Estimated by a model fitted to DFT

Formula; Functional; Ideal work of separation [J m-2]
trigonal GeO2(10-10) grown on cubic BN(110); ML-predicted r2SCAN+rVV10; 1.58
I4/mmm Gd2BiO2(001) on Pm-3m HoTl(111); ML-predicted r2SCAN+rVV10; 2.31